1. magnesium gallium selenide (MgGa2Se4) in Pm: ML-r2SCAN+rVV10 mean lattice thermal conductivity with one isotope of each element at 300 K by the Boltzmann equation in r2SCAN 7 W/(m K)
2. CdBeTe2 (cadmium beryllium telluride) in I-42d, at 300 K: ML-r2SCAN+rVV10 isotopically pure lattice thermal conductivity 7 W/(m K)